Surrogate-model predictions

Arsenic at the nitrogen position adjacent to yttrium at the gallium position in hexagonal gallium nitride was studied in ML-predicted HSE (remark: shallow levels aren't counted), where its (+/2+) defect level above the top of the valence band equals 0.12 eV.